# Approximate values from a learned model for materials that may not exist (not calculations)

With ML-DFT-r2SCAN, we obtain for monoclinic rubidium holmium titanium oxide RbHoTi2O8 in #15 a zero-point energy of 67.2 meV/atom. Calculations on tetragonal Ag5(AsO4)Te in #129 with ML-DFT-r2SCAN yield a zero-point energy of 42.3 meV/atom. Calculations on triclinic rubidium bismuth niobium oxide RbBiNb2O7 in #1 with ML-DFT-r2SCAN yield a zero-point energy of 59.8 meV/atom. With ML-r²SCAN+U, we obtain for triclinic iron molybdenum oxide Fe2MoO6 in #1 a zero-point energy of 69.4 meV/atom. Calculations on orthorhombic RaCaMn2ZnO6 in #31 with ML-DFT-r2SCAN yield a zero-point energy of 56.7 meV/atom. With ML-DFT-r2SCAN, we obtain for orthorhombic cerium chromium boride CeCr2B6 in #71 a zero-point energy of 92 meV/atom. Calculations on tetragonal CrCu2AgBi12Au4Se3 in #121 with ML-DFT-r2SCAN yield a zero-point energy of 16.5 meV/atom. With ML-DFT-r2SCAN, we obtain for orthorhombic barium calcium zirconium oxide Ba3CaZr6O16 in #19 a zero-point energy of 58.4 meV/atom. Calculations on AgMg2InS4 in I-42m with ML-r²SCAN+rVV10 yield a zero-point energy of 39.3 meV/atom. Calculations on monoclinic scandium gallium sulfide Sc4GaS3 in #12 with ML-DFT-r2SCAN yield a zero-point energy of 40.5 meV/atom. With ML-r²SCAN+U, we obtain for tetragonal K4Be2VFe4F18 in #136 a zero-point energy of 52.1 meV/atom. Calculations on ThTl4In2Br2Cl8 in P4/mmm with ML-r²SCAN+rVV10 yield a zero-point energy of 17.2 meV/atom. Calculations on monoclinic CuMg(TeO3)2 in #12 with ML-DFT-r2SCAN yield a zero-point energy of 63.9 meV/atom. Calculations on Ga5Ir2O12 in C2/m with ML-DFT-r2SCAN yield a zero-point energy of 72.1 meV/atom. With ML-DFT-r2SCAN, we obtain for Y2RhGe3 in P6/mmm a zero-point energy of 27.9 meV/atom. With ML-DFT-r2SCAN, we obtain for orthorhombic NbRu4Sn6 intermetallic in #65 a zero-point energy of 27.1 meV/atom.